Neural-network predictions for known or invented materials (not calculations).

With ML-r2SCAN+rVV10, we obtain for Sr3In2P4 (C2/c) (at 300 K) an isochoric heat capacity Cv of 1.44 MJ/(m³ K).
With ML-r2SCAN+rVV10, we obtain for P21/m PbTi3O7(100) on P63/mmc CaIn2P2(10-10) an interfacial dipole shift of -0.21 eV.